Machine-learning estimates, not calculations

{"formula": "hafnon (HfSiO4)", "case": "hafnium vacancy beside a niobium atom occupying a hafnium site", "xc": "ML-HSE06", "complex binding energy for total charge -4 [eV]": 0.25}
{"formula": "β-Ga2O3", "sg": "C2/m", "case": "silicon atom occupying an oxygen site beside beryllium at a gallium site", "xc": "ML-predicted HSE06", "binding energy for all-neutral constituents [eV]": 2.05}
{"formula": "monoclinic ZrO2", "case": "Ti in place of one Zr atom beside Ba at a Zr site", "xc": "surrogate HSE06", "energy gain upon Ba_Zr(0) + Ti_Zr(0) → Ba_Zr–Ti_Zr(0) [eV]": 1.01}
{"formula": "wurtzite ZnO", "case": "complex of As substituting for O and a Cu_i interstitial", "xc": "ML-predicted HSE06", "energy lowering upon pairing, As_O(+1) + Cu_i(+2) → As_O–Cu_i(+3) [eV]": -0.19}
{"formula": "cuprite Cu2O", "case": "Ag on Cu's site next to interstitial Li", "xc": "ML-estimated HSE06", "reaction energy gain for Ag_Cu(0) + Li_i(0) → Ag_Cu–Li_i(0) [eV]": 0.18}
{"formula": "bulk 2H-MoS2", "case": "complex of a Cl atom occupying a S site and interstitial C", "xc": "estimated HSE06", "binding energy for E_F pinned at the conduction band's bottom [eV]": 1.05}
{"formula": "germanium", "case": "Al at a Ge site next to Ti replacing a Ge atom", "xc": "ML-estimated HSE06", "binding energy (positive if they attract) (Al_Ge(-1) + Ti_Ge(0) → Al_Ge–Ti_Ge(-1)) [eV]": -0.1}
{"formula": "diamond", "case": "substitutional Si on the C site in the first coordination shell of N on the C sublattice", "xc": "surrogate HSE06", "charge-conserving binding energy for N_C(+1) + Si_C(0) → N_C–Si_C(+1) [eV]": 1.14}
{"formula": "bixbyite In2O3", "sg": "Ia-3", "case": "complex of Sr occupying one In site and the F_O substitutional defect at nearest-neighbour separation", "xc": "surrogate HSE06", "energy lowering upon pairing, F_O(+1) + Sr_In(0) → F_O–Sr_In(+1) [eV]": 0.48}
{"formula": "4H-SiC", "case": "nearest-neighbor pair of a Sn atom occupying a C site and As in place of one Si atom", "xc": "estimated HSE06", "binding energy for As_Si(+1) + Sn_C(+1) → As_Si–Sn_C(+2) [eV]": -0.27}
{"formula": "β-Si3N4", "case": "one Ga atom in place of a host Si atom next to substitutional La on the Si site", "xc": "ML-predicted HSE06", "reaction energy gain for Ga_Si(-1) + La_Si(0) → Ga_Si–La_Si(-1) [eV]": 0.2}
{"formula": "low quartz (SiO2)", "case": "single Sn atom replacing Si next to a vacancy on the Si sublattice", "xc": "ML-predicted HSE06", "pair binding energy at total charge -1 [eV]": 2.68}
{"formula": "θ-Al2O3", "case": "nearest-neighbour pair of the K-on-Al substitution and Re at a site normally held by Al", "xc": "ML-HSE06", "association energy for K_Al(0) + Re_Al(+2) → K_Al–Re_Al(+2) [eV]": 0.44}
{"formula": "HfO2", "sg": "Pca21", "case": "Lu at a site normally held by Hf with one La atom in place of a host Hf atom as its nearest neighbour", "xc": "estimated HSE06", "association energy for La_Hf(+1) + Lu_Hf(+1) → La_Hf–Lu_Hf(+2) [eV]": 0.77}
{"formula": "Hf0.5Zr0.5O2 in hafnia's polar orthorhombic form, with Hf and Zr in alternate (001) planes", "case": "nearest-neighbor pair of substitutional Ti on the Hf sublattice and a Se_O substitution", "xc": "estimated HSE06", "energy released by the reaction Se_O(+2) + Ti_Hf(0) → Se_O–Ti_Hf(+2) [eV]": 0.99}
{"formula": "diamond cubic Si", "sg": "Fd-3m", "case": "complex of a Cu interstitial and a Na interstitial", "xc": "estimated HSE06", "complex binding energy for total charge +2 [eV]": -0.23}
{"formula": "wurtzite AlN", "case": "extra O atom between lattice sites immediately neighbouring the Ga_Al substitutional defect", "xc": "estimated HSE06", "binding energy (positive if they attract) (Fermi level at the conduction band's bottom) [eV]": 0.05}
{"formula": "zircon, ZrSiO4", "case": "C_O-V_Zr pair", "xc": "ML-HSE06", "binding energy for C_O(+2) + v_Zr(-4) → C_O–v_Zr(-2) [eV]": 4.44}
{"formula": "CaF2", "sg": "Fm-3m", "case": "complex of Ba in place of one Ca atom and substitutional C on the Ca sublattice", "xc": "ML-HSE06", "pair binding energy (Ba_Ca(0) + C_Ca(0) → Ba_Ca–C_Ca(0)) [eV]": 0.5}
{"formula": "tungstenite (WS2)", "sg": "P63/mmc", "case": "Nb on W's site next to Se on S's site", "xc": "surrogate HSE06", "neutral-state association energy [eV]": -0.06}
{"formula": "bulk hexagonal BN", "case": "substitutional In on the B site adjacent to the Si_B substitutional defect", "xc": "surrogate HSE06", "stabilization energy of the pair in In_B(0) + Si_B(+1) → In_B–Si_B(+1) [eV]": 0.25}
{"formula": "hexagonal La2O3", "sg": "P-3m1", "case": "aluminum at a lanthanum site next to phosphorus substituting for oxygen", "xc": "surrogate HSE06", "complex binding energy for total charge +5 [eV]": 1.92}
{"formula": "bixbyite Sc2O3", "case": "zirconium atom occupying a scandium site next to interstitial lithium", "xc": "surrogate HSE06", "charge-neutral pair binding energy [eV]": 0.93}
{"formula": "zinc-blende GaP", "case": "Fe substituting for Ga with a vacancy on the P sublattice as its nearest neighbour", "xc": "surrogate HSE06", "defect-pair binding energy for Fe_Ga(-1) + v_P(+1) → Fe_Ga–v_P(0) [eV]": 1.13}